Predictions of a model fitted to DFT for possibly hypothetical materials.

Compound, Theory, Remark, Ideal work of separation (W_sep) [J m-2]
"cubic CdTe(110)/hexagonal AlN(112̄0), coincidence cell 2", ML-r²SCAN+rVV10, this method failed a lab check, 0.53